## (110)-oriented cubic Ag2 Al1 Y1 surface (space group Fm-3m, #225)
an ML model of the study of adsorption in HSE06+D4 (starting from r2SCAN's structures) results
energy of adsorption of hydrogen from D4-corrected HSE06: -0.80 eV

## (001)-oriented orthorhombic Fe1 Mn2 Pb1 Pd2 Ru2 surface (space group Pmmn, #59)
ML-RPBE results
O adsorption energy (RPBE): 1.14 eV

## (212)-oriented tetragonal Mg3 Ni4 Ti1 surface (space group P4/mmm, #123)
an ML model of the study of adsorption in HSE06 (starting from r2SCAN's structures) results
O adsorption energy (HSE06): -1.96 eV

## (0001)-oriented rhombohedral Bi1 Mg2 Pd3 surface (space group R-3m, #166)
an ML model of the study of adsorption in HSE06+D4 (starting from r2SCAN's structures) results
energy of adsorption of fluorine from D4-corrected HSE06: -1.01 eV

## (001)-oriented tetragonal S4 Ti5 surface (space group I4/m, #87)
ML-RPBE results
H adsorption energy (RPBE): -0.24 eV

## (100)-oriented cubic Be2 Co1 Pt1 surface (space group Fm-3m, #225)
ML-r²SCAN results
E_ads(O) from r2SCAN: -1.43 eV

## (0001)-oriented hexagonal S2 Ti1 surface (space group P63/mmc, #194)
ML-RPBE results
H adsorption energy (RPBE): 0.36 eV

## (110)-oriented orthorhombic Cr1 Pd1 Pt4 surface (space group Pmmm, #47)
an ML model of the study of adsorption in HSE06 (starting from r2SCAN's structures) results
N adsorption energy (HSE06): -0.27 eV

## (211)-oriented cubic Mn1 Sn7 surface (space group Fm-3m, #225)
an ML model of the study of adsorption in HSE06 (starting from r2SCAN's structures) results
H adsorption energy (HSE06): 0.22 eV

## (10-12)-oriented hexagonal Hf5 N6 surface (space group P63/mcm, #193)
an ML model of the study of adsorption in HSE06 (starting from r2SCAN's structures) results
S adsorption energy (HSE06): -2.48 eV

## PdSn (space group R-3m), (0001) surface
ML-BEEF-vdW, on RPBE's structures results
BEEF-vdW adsorption energy of OOH: 3.45 eV

## (0001)-oriented rhombohedral Cu1 Rh1 Sr2 surface (space group R3m, #160)
ML-r²SCAN results
ΔE_ads(CO) at the r²SCAN level: -0.93 eV

## HfCrCo (space group Amm2), (100) surface
ML-RPBE results
N adsorption energy (RPBE): -1.91 eV

## (01-11)-oriented trigonal Mn3 O16 Ti5 surface (space group P-3m1, #164)
an ML model of the study of adsorption in HSE06 (starting from r2SCAN's structures) results
H adsorption energy (HSE06): -1.88 eV

## (110)-oriented monoclinic Mn2 Mo3 O8 surface (space group C2/c, #15)
an ML model of the study of adsorption in HSE06+D4 (starting from r2SCAN's structures) results
energy of adsorption of hydrogen from D4-corrected HSE06: -0.12 eV

## Ni2SnAs (space group Pmmn), (001) surface
an ML model of the study of adsorption in HSE06 (starting from r2SCAN's structures) results
energy of adsorption of CO from the Heyd–Scuseria–Ernzerhof (HSE06) functional: -0.96 eV